Machine-learning estimates for materials that may not exist (not calculations)

We ran ML-r2SCAN on Th6IrS4 (Cmcm) and found that its estimated E_g is 0.00 eV.
We ran ML-r2SCAN with HSE06 band edges on a lithium-on-calcium substitution in CaCuP (P63/mmc, #194) (at the chemical potential limit most favorable to the defect) (remark: further charges may be stable) and found that its defect formation energy at mid-gap is -0.22 eV.
When Rb2CdAsH (P21/m, #11) is calculated with ML-r2SCAN+rVV10, the estimated E_g is 1.55 eV.
We ran ML-r2SCANh on AlSi4AgS8 (P-1, #2) and found that its estimated E_g is 3.03 eV.
We ran ML-HSE06 on BaLu2BeO5 (P21/c, #14) and found that its high-frequency dielectric constant is 3.82.
When largely disordered AgRe on amorphous ZrO2 is calculated with ML-r2SCAN (remark: a learned potential made the glass; this method failed a lab check), the WF_eff is 4.01 eV.
When Hf15Zn12Al2As2 (P2/m, #10) is calculated with ML-r2SCAN, the incompressibility is 124 GPa.
When amorphous Zr81Hf12Ta7 oxide is calculated with ML-r2SCAN+rVV10 (remark: a learned potential made the glass), the density is 6.23 g/cm^3.
When the (001) face of Ir2Co6BeSi3 (Cmmm, #65) is calculated with ML-r2SCAN, the surface energy per unit area is 2.35 J/m2.
We ran ML-r2SCAN+rVV10 on a learned potential's paths on lanthanum vacancy hopping in Rb2LaNpSe4 (P2/m, #10) (ion charge: 1, path: the easiest) and found that its migration barrier is 2.01 eV.
When the SiGe3–amorphous Ga0.9Lu0.1O1.5 interface is calculated with ML-r2SCAN with hybrid band edges (remark: a learned potential made the glass; this method failed a lab check), the electron barrier height is 0.24 eV.
When Ta2Pd3Se8 (Pbam, #55) (temperature: 300) is calculated with ML-r2SCAN, the isotopically pure average lattice thermal conductivity at 300 K (r2SCAN, BTE) is 8.1 W m⁻¹ K⁻¹.
We ran ML-r2SCAN+rVV10 on Sb4As2Te3 (P3m1, #156) and found that its incompressibility is 36.3 GPa.
We ran ML-HSE06 on CdZn4O5 (Cmc21) and found that its estimated E_g is 1.98 eV.
When antisite potassium on the palladium sublattice in KMgTePd2Se3 (R-3m, #166) (at the chemical potential limit most favorable to the defect) is calculated with ML-r2SCAN with HSE06 band edges (remark: further charges may be stable), the defect formation energy at mid-gap is 2.09 eV.
When Y6MgRu5 (Immm, #71) is calculated with ML-r2SCAN (remark: without LO-TO splitting), the highest phonon wavenumber at q = 0 (without LO–TO splitting) is 231 cm-1.
We ran ML-r2SCAN on the Rh_Zn + Zn_Rh antisite pair in Y9ZnGa2Si6Rh14 (I-42m, #121) (charge: 0) and found that its E_f (close antisite pair) is 1.18 eV.
When HgIn4S6 (C2/m) is calculated with ML-r2SCAN+rVV10, the estimated E_g is 0.70 eV.
When the InSe(0001) (P63/mmc)/monoclinic ZrSe3(001) interface is calculated with ML-r2SCAN+rVV10 (remark: this method failed a lab check), the work of separation W_sep is 0.24 J/m2.
When the neutral oxygen vacancy in scandium oxide (P-31m, #162) (oxygen-rich environment) is calculated with ML-r2SCAN, the E_form is 6.69 eV.
When Mg8Au2Sn (Cm, #8) is calculated with ML-r2SCAN, the incompressibility is 54 GPa.
When Y8Ni11Se10S4 (P2/m) is calculated with ML-r2SCAN, the formation energy is -1.30 eV/atom.
We ran ML-r2SCAN+rVV10 on the single-layer α-In2Se3 (octahedral In down)/Pb(111) interface and found that its unrelaxed W_sep is 0.52 J/m2.
When a stack with a mixed oxide of lanthanum (75%) and vanadium (25%) between amorphous SiO2 and amorphous HfO2 is calculated with ML-r2SCAN (remark: a learned potential made the glass; this method failed a lab check; the HfO2 is largely crystalline), the threshold voltage shift is -0.502 V.